Provenance: each value below was estimated by a machine-learned model emulating the named method, and none was calculated or measured. Some random noise has been added.

Density functional theory with estimated DFT-HSE06 puts the binding energy (positive if they attract) (between neutral defects) for Mg on Be's site next to interstitial Cu in wurtzite BeO (P63mc) at 1.1 eV.
If estimated DFT-HSE06 is used for fluorine substituting for oxygen complexed with palladium substituting for scandium in cubic scandium(III) oxide, the resulting binding energy of the complex (neutral defects, > 0 is attractive) is 1.4 eV.
Estimated DFT-HSE06 predicts the pair binding energy (energy released on pairing) for neutral pair from neutral constituents for the complex formed by a Mo-on-Ce substitution and Nb at an interstitial site in ceria (CeO₂) (No. 225) to be about 1.4 eV.
Note that the estimated DFT-HSE06 E_b (neutral defects, isolated defects minus complex) for a pair made of Se at the N position and F at the N position in GaN is 0.1 eV.
Applied to a pair made of S replacing O and interstitial Au in beta-Ga2O3, estimated DFT-HSE06 gives the binding energy (positive if they attract) (between neutral defects) as -0.22 eV.
Density functional theory with estimated DFT-HSE06 puts the binding energy (positive if they attract) (between neutral defects) for Re on Al's site next to interstitial Cr in theta-Al2O3 (C2/m) at 3.1 eV.
What does estimated DFT-HSE06 give for the binding energy (positive if they attract) (between neutral defects) of the Ge_Ga–Se_As center in zinc-blende GaAs (#216)? 0.1 eV.
For the neutral complex binding energy of the 1NN complex of Zr occupying one Mo site with an added Ru atom on top of the layer in MoS$_2$ monolayer, estimated DFT-HSE06 yields 2.3 eV.
For one C atom in place of a host Mo atom next to one O atom adsorbed on the sheet in MoTe$_2$ monolayer, estimated DFT-HSE06 gives the binding energy (separated minus paired, all defects neutral) as 2.0 eV.
Result for Ta at the In position adjacent to a Zn interstitial defect in CuAu-type GaInAs2 (long-range-ordered alloy), estimated DFT-HSE06 level, pairing energy (neutral defects, energy released on pairing): 0.7 eV.
